Estimated by a model fitted to DFT

alpha-Al2O3 (R-3c), defect pair of a Be-on-Al substitution and a Mg-on-Al substitution | ML-estimated HSE06 (remark: shallow levels aren't counted) | Ec − ε(+1/0): 7.42 eV
monoclinic HfO2 (P21/c), interstitial Co next to interstitial Fe | surrogate HSE06 (remark: shallow levels aren't counted) | Ec − ε(+1/0): 1.57 eV
alpha-quartz SiO2 (P3221), defect pair of a Ge-on-Si substitution and a P-on-O substitution | surrogate HSE06 (remark: shallow levels aren't counted) | Ec − ε(0/-1): 3.88 eV
h-BN (P63/mmc), Ba on B's site next to interstitial H | estimated HSE06 (remark: shallow levels aren't counted) | Ec − ε(+2/+1): 5.34 eV
4H-SiC, defect pair of an As-on-C substitution and a Zn-on-C substitution | ML-predicted HSE06 (remark: shallow levels aren't counted) | Ec − ε(+2/+1): 2.8 eV
beta-Si3N4, defect pair of an Ag-on-Si substitution and an I-on-N substitution | ML-predicted HSE06 (remark: shallow levels aren't counted) | Ec − ε(+1/0): 4.28 eV
m-ZrO2, defect pair of a Re-on-Zr substitution and a Ti-on-Zr substitution | ML-HSE06 (remark: shallow levels aren't counted) | Ec − ε(+1/0): 1.68 eV
c-Si, defect pair of Co at an interstitial site and Cr at an interstitial site | ML-predicted HSE06 (remark: shallow levels aren't counted) | Ec − ε(+2/+1): 0.71 eV
molybdenite (MoS2) (P63/mmc), defect pair of a B-on-Mo substitution and a Cl-on-S substitution | ML-predicted HSE06 (remark: shallow levels aren't counted) | Ec − ε(0/-1): 1.28 eV
zincblende InP, defect pair of a Nb-on-In substitution and a Sc-on-In substitution | ML-estimated HSE06 (remark: shallow levels aren't counted) | Ec − ε(+1/0): 0.33 eV
cubic GaAs, defect pair of H at an interstitial site and Mn at an interstitial site | ML-estimated HSE06 (remark: shallow levels aren't counted) | Ec − ε(+2/+1): 1.3 eV
cubic BAs (F-43m), defect pair of an Al-on-B substitution and a Zn-on-B substitution | ML-estimated HSE06 (remark: shallow levels aren't counted) | Ec − ε(+1/-1): 1.65 eV